Estimates for ideal, clean interfaces

{"compound": "Nb(100) (Im-3m)/YPtSb(100) (F-43m) interface", "method": "surrogate r2SCAN+rVV10", "remark": "this method failed a lab check: work of separation", "work of separation [J/m^2]": 2.71}
{"compound": "YSF(0001) (P63/mmc)/CuInSe2(101) (I-42d) interface", "method": "surrogate r2SCAN+rVV10", "work of separation [J/m^2]": 0.47}
{"compound": "P63/mmc Nb2GaC(0001) on P-62m Pd2Si(11-21)", "method": "surrogate r2SCAN+rVV10", "work of separation [J/m^2]": 4.08}
{"compound": "ZnAs(010) (Pbca)/SrO(100) (Fm-3m) interface", "method": "surrogate r2SCAN+rVV10", "work of separation [J/m^2]": 0.68}
{"compound": "YZn(110) (Pm-3m)/Ni(100) (Fm-3m) interface", "method": "surrogate r2SCAN+rVV10", "work of separation [J/m^2]": 3.92}
{"compound": "Pnma CoB(001) on P63/mmc NiAs(10-11)", "method": "surrogate r2SCAN+rVV10", "work of separation [J/m^2]": 3.26}
{"compound": "Ti5Al2C3(0001) (R-3m)/RbHoS2(0001) (R-3m) interface", "method": "surrogate r2SCAN+rVV10", "remark": "this method failed a lab check: work of separation", "work of separation [J/m^2]": 0.34}
{"compound": "MgAu(111) (Pm-3m)/NbPd3(101) (I4/mmm) interface", "method": "surrogate r2SCAN+rVV10", "work of separation [J/m^2]": 3.23}
{"compound": "K2SnCl6(110) (Fm-3m)/Sr3SiO(100) (Pnma) interface", "method": "surrogate r2SCAN+rVV10", "work of separation [J/m^2]": 1.36}
{"compound": "Cr3Si(111) (Pm-3n)/CdZnTe2(100) (P-4m2) [zincblende (110)] interface", "method": "surrogate r2SCAN+rVV10", "remark": "this method failed a lab check: work of separation", "work of separation [J/m^2]": 2.01}
{"compound": "K2Se(110) (Fm-3m)/Ca3SiO(001) (Pnma) interface", "method": "surrogate r2SCAN+rVV10", "work of separation [J/m^2]": 0.63}
{"compound": "NiAs(10-10) (P63/mmc)/Fe2B(001) (I4/mcm) interface", "method": "surrogate r2SCAN+rVV10", "work of separation [J/m^2]": 2.89}
{"compound": "ZnSe(111)A (F-43m)/TlBiS2(0001) (R-3m) interface", "method": "surrogate r2SCAN+rVV10", "work of separation [J/m^2]": 0.31}
{"compound": "P-3m1 CaMg2Bi2(0001) on F-43m ZnSe(111)A", "method": "surrogate r2SCAN+rVV10", "work of separation [J/m^2]": 0.83}
{"compound": "ZrGe(001) (Pnma)/BiPO4(0001) (P3121) interface", "method": "surrogate r2SCAN+rVV10", "remark": "this method failed a lab check: work of separation", "work of separation [J/m^2]": 1.59}
{"compound": "YP(100) (Fm-3m)/Pt2Si3(0001) (P63/mmc) interface", "method": "surrogate r2SCAN+rVV10", "work of separation [J/m^2]": 1.8}
{"compound": "Im-3m Fe(110) on Fd-3m ZnGa2O4(110)", "method": "surrogate r2SCAN+rVV10", "remark": "this method failed a lab check: work of separation", "work of separation [J/m^2]": 2}
{"compound": "AgMg(110) on HfO2(−111) (baddeleyite structure)", "method": "surrogate r2SCAN+rVV10", "remark": "this method failed a lab check: a work of adhesion's change between two substrates", "work of separation [J/m^2]": 0.86}
{"compound": "MgH2(110) (P42/mnm)/Ba3P4(010) (Fdd2) interface", "method": "surrogate r2SCAN+rVV10", "work of separation [J/m^2]": 0.57}
{"compound": "Ru(0001) (P63/mmc)/HfW2(100) (Fd-3m) interface", "method": "surrogate r2SCAN+rVV10", "work of separation [J/m^2]": 5.37}
{"compound": "NbAu2(10-11) (P6/mmm)/FeRh(100) (Pm-3m) interface", "method": "surrogate r2SCAN+rVV10", "work of separation [J/m^2]": 3.81}
{"compound": "Pnnm CrB4(101) on I4/mmm In(001)", "method": "surrogate r2SCAN+rVV10", "work of separation [J/m^2]": 1.82}
{"compound": "Ta(110)/NiGe(011)", "method": "surrogate r2SCAN+rVV10", "remark": "this method has passed no lab check, and failed one on pairs that react", "work of separation [J/m^2]": 3.68}
{"compound": "InTe(110) (Fm-3m)/TaC(100) (Fm-3m) interface", "method": "surrogate r2SCAN+rVV10", "work of separation [J/m^2]": 1.1}